Surrogate-model predictions

- P6/mmm YCu5 (10-10)/Cmcm NbB (010) interface: surrogate r2SCAN+rVV10 work of separation 3.9 J/m²
- Pm-3m NbRh3 (100)/Cm InGa3N4 (010) [wurtzite (11-20)] interface: surrogate r2SCAN+rVV10 (remark: this method failed a lab check: work of separation) work of separation 4 J/m²
- P-3m1 TiTe2 (0001)/P4/mmm MnPd (110) interface: surrogate r2SCAN+rVV10 work of separation 1.3 J/m²
- Pnnm CuSe2(001) on Pmmn Cu3Ge(001): surrogate r2SCAN+rVV10 work of separation 1.3 J/m²
- C2/m TaAs2 (20-1)/Fm-3m Cu (111) interface: surrogate r2SCAN+rVV10 work of separation 2.4 J/m²
- P63mc MoN(10-10) on Fm-3m AgCl(110): surrogate r2SCAN+rVV10 (remark: this method failed a lab check: work of separation) work of separation 1.7 J/m²
- Fm-3m Au (100)/P-3m1 Nd2O2Se (0001) interface: surrogate r2SCAN+rVV10 (remark: this method failed a lab check: work of separation) work of separation 1 J/m²
- Pm-3m ScAl3 (100)/Pa-3 RuS2 (100) interface: surrogate r2SCAN+rVV10 (remark: this method failed a lab check: work of separation) work of separation 2.3 J/m²